Within ML-DFT-r2SCAN, Zn2Fe2C (space group P-3m1, trigonal) is found to have a shear modulus of 76 GPa.
Ir4Sr5As4Cl2F4 (space group I4/mmm, tetragonal) was studied in ML-r2SCAN+rVV10, where its estimated band gap equals 0.00 eV.